Predictions of a model fitted to DFT for materials that may not exist (not calculations):

When Al2Mg2O7Si [P212121, No. 19] is calculated with ML-r²SCAN, the mean atomic volume is 10.5 Å^3/atom.